Estimates, from a fitted model

For each compound: ML-estimated enthalpy of formation [eV/at.]; ML-estimated thermal conductivity [W/(m K)]; ML-estimated highest optical phonon frequency [cm⁻¹]; ML-estimated Debye temperature θ_D [K]
OsAl₃ | -0.48, 10.2, 440, 436
Ge₂H₂O₃ | -1.2, 2.15, 2100, 281
NBr3 | 0.20, 1.33, 790, 121
Ce₅Si₃ (space group No. 140) | -0.72, 1.47, 290, 221
YH₁₂Cl₃O₆ | -1.3, 1.42, 3200, 316
Ti₅W₄ | -0.07, 24.3, 310, 354
PCl₂ | -0.69, 2.56, 520, 176
NiF₃ | -1.8, 4.45, 580, 394
Ti₂N₂O (space group No. 36) | -2.0, 7.4, 820, 575
TiAu₅ | -0.20, 20.6, 200, 188
PrNi₄ | -0.27, 24.2, 280, 317
Cs₂SiH₆ | -0.24, 1.16, 2000, 180
Si₁₂Te | -0.05, 11.5, 520, 469
Li3MoNO3 | -1.9, 3.35, 1000, 434
Tb₂O₂CLi₂ (space group No. 164) | -2.1, 2.85, 690, 441
RbGaI4 | -1.0, 0.499, 220, 107
Cu(ClO₃)₂ | -0.22, 1.92, 1200, 244
Y₅Cr₂ | 0.03, 2.04, 200, 246
Na₅CrAg₃O₇ | -1.4, 1.37, 750, 281
LiMgGa₃O₆ | -2.4, 5.7, 780, 547
Sr₂Ti₃Bi₂Cl₂O₁₀ | -2.7, 1.41, 820, 332
DyO2 | -3.4, 5.2, 780, 419
MgH4(BrO)2 | -1.4, 1.60, 2800, 259
ScH₃ | -0.52, 12.3, 1600, 708